Estimates, from a fitted model

monoclinic BiNbO8Se2 (P21/c, monoclinic) / ML-estimated bandgap / 3.11 electron volts
Recall that the ML-estimated forbidden gap of AgCrGeSe4 is 1.00 electron-volts.
Short answer: ML-estimated band-gap energy of In2NiSe4 is 0.46 electronvolts.
Meanwhile, the ML-estimated band gap of Cu2Zn0.52Cd0.48SnS4 is 1.13 electronvolts.
This thesis concerns tetragonal BaNdOSe (P4/nmm, tetragonal), which has an ML-estimated band-gap energy of 2.89 eV.
In what follows, the ML-estimated band gap of Cu2Zn0.8Cd0.2SnS4 is taken as 1.48 electronvolts.
Correction: the ML-estimated band-gap energy of AgBiCe6Te11 is 0.72 electron-volts.
Yes — the room-temperature ML-estimated bandgap of Ag3Ho2Te5Tl is 1.08 electronvolts.